# Predictions of a model fitted to DFT for real and hypothetical materials (not calculations)

[ML-HSE06 + SOC] GaSb0.8125As0.1875–GaSb0.1875As0.8125 heterointerface, coherently strained to (001)-oriented InAs (remark: this method failed a lab check): valence band offset (GaAs0.1875Sb0.8125 relative to GaAs0.8125Sb0.1875) = 0.10 eV